Estimates for ideal, clean interfaces

[surrogate r2SCAN+rVV10] CrB-type NiB(111) on a hexagonal BN(0001) substrate (remark: this method failed a lab check: work of separation): ideal work of separation (W_sep) = 0.37 J m-2
[surrogate r2SCAN+rVV10] tetragonal CoSn2(100) on a cubic Ge(110) substrate (remark: this method failed a lab check: work of separation): ideal work of separation (W_sep) = 1.41 J m-2
[surrogate r2SCAN+rVV10] Pm-3m TiTc(110) on P63/mmc Tb(10-11): ideal work of separation (W_sep) = 3.14 J m-2
[surrogate r2SCAN+rVV10] Pm-3m TiTc(110) on P4/mmm CoPt(001): ideal work of separation (W_sep) = 4.95 J m-2
[surrogate r2SCAN+rVV10] orthorhombic ScGe(001) on a layered LiNbO2(0001) substrate (remark: this method failed a lab check: work of separation): ideal work of separation (W_sep) = 0.93 J m-2
[surrogate r2SCAN+rVV10] Pm-3m TbZn(100) on Im-3m Ta(100): ideal work of separation (W_sep) = 3.28 J m-2
[surrogate r2SCAN+rVV10] hexagonal Hf2S(10-10) on a tetragonal AlInAs2(100) [zincblende (110)] substrate (remark: this method failed a lab check: work of separation): ideal work of separation (W_sep) = 1.36 J m-2
[surrogate r2SCAN+rVV10] P42/mnm RuO2(100) on P4/mmm FeNi(101): ideal work of separation (W_sep) = 3.73 J m-2
[surrogate r2SCAN+rVV10] hexagonal Zr5Si3(10-11) on a cubic Na2S(111) substrate (remark: this method failed a lab check: work of separation): ideal work of separation (W_sep) = 0.92 J m-2
[surrogate r2SCAN+rVV10] rhombohedral TlErS2(0001) on a tetragonal PtS(100) substrate: ideal work of separation (W_sep) = 0.81 J m-2
[surrogate r2SCAN+rVV10] I4mm BaSrTi2O6(110) [perovskite (100)] on Pnma CaZrO3(010): ideal work of separation (W_sep) = 2.97 J m-2
[surrogate r2SCAN+rVV10] tetragonal ZrH2(112) on a L12 Ni3Si(110) substrate: ideal work of separation (W_sep) = 4.21 J m-2
[surrogate r2SCAN+rVV10] cubic HfN(100) on a rhombohedral RbNdS2(10-14) substrate (remark: this method failed a lab check: work of separation): ideal work of separation (W_sep) = 0.78 J m-2
[surrogate r2SCAN+rVV10] VC(110) (rock salt type)/Ca(001) interface (remark: this method has passed no lab check, and failed one on pairs that react): separation work = 2.94 J m-2
[surrogate r2SCAN+rVV10] trigonal Ti2O(0001) on a ferroelectric orthorhombic HfO2(100) substrate (remark: this method failed a lab check: work of separation): ideal work of separation (W_sep) = 3.18 J m-2
[surrogate r2SCAN+rVV10] Ru(0001) on PbWO4(001) (scheelite structure) (remark: this method failed a lab check: a work of adhesion's change between two substrates): separation work = 1.25 J m-2
[surrogate r2SCAN+rVV10] Cmmm BiTi8O7(010) on P6322 Ni3N(0001): ideal work of separation (W_sep) = 3.09 J m-2
[surrogate r2SCAN+rVV10] bcc Na(111) on a trigonal Ni2In3(10-10) substrate: ideal work of separation (W_sep) = 1.38 J m-2
[surrogate r2SCAN+rVV10] L12 Ni3Si(111) on a rhombohedral CaPtF6(01-12) substrate (remark: this method failed a lab check: work of separation): ideal work of separation (W_sep) = 0.84 J m-2
[surrogate r2SCAN+rVV10] spinel MgIn2S4(100) on a rock-salt CdO(100) substrate: ideal work of separation (W_sep) = 0.55 J m-2
[surrogate r2SCAN+rVV10] SrO(110) (rock salt type)/Ni(001) interface (remark: this method failed a lab check: a work of adhesion's change between two substrates): separation work = 1.75 J m-2
[surrogate r2SCAN+rVV10] HfO2(001) (baddeleyite structure)/CuZn(110) interface (remark: this method failed a lab check: a work of adhesion's change between two substrates): separation work = 0.93 J m-2
[surrogate r2SCAN+rVV10] cubic YPd3(100) on a body-centered tetragonal In(001) substrate: ideal work of separation (W_sep) = 3.05 J m-2
[surrogate r2SCAN+rVV10] hexagonal Ru7B3(10-10) on a hexagonal CdS(11-20) substrate (remark: this method failed a lab check: work of separation): ideal work of separation (W_sep) = 1.74 J m-2
[surrogate r2SCAN+rVV10] I4/mmm In(110) on Cmcm NbB(111): ideal work of separation (W_sep) = 2.45 J m-2
[surrogate r2SCAN+rVV10] rock-salt LaBi(100) on an orthorhombic Pd2B(110) substrate: ideal work of separation (W_sep) = 1.68 J m-2
[surrogate r2SCAN+rVV10] CsCl-type PrCd(111) on a hexagonal ScB2(0001) substrate: ideal work of separation (W_sep) = 3.87 J m-2
[surrogate r2SCAN+rVV10] α-Po(100) on a L21 Co2FeAl(110) substrate: ideal work of separation (W_sep) = 1.74 J m-2
[surrogate r2SCAN+rVV10] Fm-3m Ir(100) on Fm-3m K2S(110) (remark: this method failed a lab check: work of separation): ideal work of separation (W_sep) = 1.35 J m-2
[surrogate r2SCAN+rVV10] Fm-3m Ar(110) on Fm-3m RbCl(110): ideal work of separation (W_sep) = 0.08 J m-2
[surrogate r2SCAN+rVV10] cubic PtAl(110) on a tetragonal SrNb4O6(001) substrate: ideal work of separation (W_sep) = 2.06 J m-2
[surrogate r2SCAN+rVV10] P63/mmc LiO(0001) on Pna21 ZnGeN2(100): ideal work of separation (W_sep) = 1.47 J m-2